Output of a DFT surrogate

[ML-r2SCANh] BiAlO3 (C2/c): static dielectric constant ε0 = 38.6